Values estimated by a neural network (not simulated directly):

Zn4TeSe3 in P-43m, O on Se's site | ML-DFT-HSE06 (remark: further charges may be stable) | (0/−) acceptor level above the valence band: 2.15 eV
Al$_{2}$As$_{3}$Ge$_{4}$InSi$_{5}$ in P$\bar{1}$, substitutional vanadium impurity at the Si site | ML-DFT-HSE06 (remark: further charges may be stable) | (0/−) acceptor level above the valence band: 0.40 eV
InLaS$_{4}$Sr in Pca2$_{1}$, substitutional Mn impurity at the La site (Mn$_\text{La}$) | ML-r2SCAN with HSE06 band edges (remark: further charges may be stable) | (0/−) acceptor level above the valence band: 0.94 eV
Al$_{4}$BaO$_{7}$ in Pmn2$_{1}$, substitutional Sn impurity at the Al site (Sn$_\text{Al}$) | ML-r2SCAN with HSE06 band edges (remark: further charges may be stable) | (0/−) acceptor level above the valence band: 4.17 eV
Ga$_{2}$GeMgN$_{4}$ in I$\bar{4}$2m, substitutional Li impurity at the Mg site (Li$_\text{Mg}$) | ML-r2SCAN with HSE06 band edges (remark: further charges may be stable) | (0/−) acceptor level above the valence band: 0.90 eV
alpha-BeBr$_{2}$, substitutional Se impurity at the Br site (Se$_\text{Br}$) | ML-DD-RSH-CAM (remark: further charges may be stable) | (0/−) acceptor level above the valence band: 3.95 eV
Ge10Te3 in Im-3, Ge vacancy | ML-DFT-HSE06 (remark: further charges may be stable) | (0/−) acceptor level above the valence band: 0.10 eV
Li3VN3 in Cmcm, C on N's site | ML-r2SCAN with HSE06 band edges (remark: further charges may be stable) | (0/−) acceptor level above the valence band: 1.24 eV
Ag2InAlO4 in P-3m1, Sc on In's site | ML-r2SCAN with HSE06 band edges (remark: further charges may be stable) | (0/−) acceptor level above the valence band: 2.55 eV
MgN$_{2}$Si in P2$_{1}$/c, substitutional Al impurity at the Si site (Al$_\text{Si}$) | ML-r2SCAN with HSE06 band edges (remark: further charges may be stable) | (0/−) acceptor level above the valence band: 0.86 eV
LiLaSe2 in P21/c, N on Se's site | ML-DD-RSH-CAM (remark: further charges may be stable) | (0/−) acceptor level above the valence band: 0.73 eV
HfO$_{2}$ in I4$_{1}$/amd, substitutional Nb impurity at the Hf site (Nb$_\text{Hf}$) | ML-DFT-HSE06 (remark: further charges may be stable) | (0/−) acceptor level above the valence band: 4.83 eV